Surrogate-model predictions

SiC (space group F-43m), Bi_C–V_C complex with charge -1, 3C | ML-predicted r2SCAN | migration barrier 5.65 eV
YOF (space group R-3m), interstitial P diffusion, rhombohedral, charge +3 | surrogate r2SCAN | migration barrier 1.58 eV